# Values estimated by a neural network for known or invented materials

compound  space group  system  theory  valence band maximum below the vacuum level [eV]
Ga2Ni3O6(01-12) surface  R-3c  from the bulk band edges  ML-r2SCAN+U  6.04
Ca2Ti3O8  C2/m  (110) surface, from the bulk band edges  ML-hybrid DFT (HSE06)  7.19
GaSF  P4/nmm  (100) surface, from the bulk band edges  ML-DFT (r2SCAN)  7.23
Al7AsO48Si16(01-1) surface  P1  from the bulk band edges  ML-hybrid DFT (HSE06)  8.37
MgCdS2  P-4m2  (114) surface, from the bulk band edges  ML-hybrid DFT (HSE06)  6.91
Os2HfSn  Fm-3m  (211) surface, from the bulk band edges  ML-hybrid DFT (HSE06)  3.81
CuGd2RbSe4(100) surface  Cmcm  from the bulk band edges  ML-DFT (r2SCAN)  4.38
O4ScW(11-1) surface  P2/c  from the bulk band edges  ML-hybrid DFT (HSE06)  5.11
CuPdS3Y(001) surface  P2_12_12_1  from the bulk band edges  ML-DFT (r2SCAN)  5.74
Cs3Ga3S6Te6Tl8(101) surface  P1  from the bulk band edges  ML-r2SCAN+rVV10  4.49
BiRhSe3(012) surface  Pcca  from the bulk band edges  ML-hybrid DFT (HSE06)  5.43
Ac2B3O8SbTe(010) surface  P-1  from the bulk band edges  ML-hybrid DFT (HSE06)  5.29